A fitted model's guesses for known or invented materials (not simulated directly)

formula & symmetry & case & theory & result \\
\hline
rhombohedral Y$_4$Ir$_2$Zn & R$\bar{3}$m & - & ML-r2SCAN meta-GGA & elastic constant C$_{44}$ 34.5 GPa \\
orthorhombic SnTeO$_4$ & Cmcm & - & ML-r²SCAN+rVV10 & energy separation between the two lowest conduction bands 0.62 eV \\
hexagonal TlSbO$_3$ & P6$_3$22 & - & ML-r²SCAN+rVV10 shifted to the HSE06 gap & Abbe's number 18.0 \\
tetragonal Ca$_3$Ni$_7$Cu$_2$ & P4/nmm & - & ML-r2SCAN meta-GGA & ħω_p,min 2.19 eV \\
monoclinic Ca$_4$Sc & C2/m & - & ML-r2SCAN meta-GGA & Young's modulus 25.4 GPa \\
Ho4Lu3Ag6Pt2 & I4/mmm & - & ML-r2SCAN meta-GGA & bulk modulus of elasticity 87 GPa \\
Ba3AsN & C2/c & - & ML-r²SCAN+rVV10 shifted to the HSE06 gap & long-wavelength limit of the optical refractive index n$_∞$ 2.85 \\
orthorhombic Be(OH)F & Pnma & at a temperature of 300 K & ML-r2SCAN meta-GGA & frequency below which phonons contribute 50% of κ$_L$ 114 1/cm \\
cubic ordered Na$_{0.5}$Li$_{1.5}$S & Fd$\bar{3}$m & - & ML-r²SCAN+SOC & magnitude of the valence-band spin splitting 0.00 meV \\
TiHf4NbN6 & C2/m & - & ML-DFT (PBEsol) & average volume per atom 11.0 Å³/atom \\
orthorhombic MgPd$_6$Bi$_6$ & Ibam & - & ML-r2SCAN meta-GGA & absorptive part of the interband relative permittivity at 1 eV 45.1 \\
rhombohedral Sr$_2$AuO$_2$F & R$\bar{3}$m & - & ML-HSE06 hybrid DFT & predicted lowest direct bandgap including spin-orbit interaction 3.88 eV \\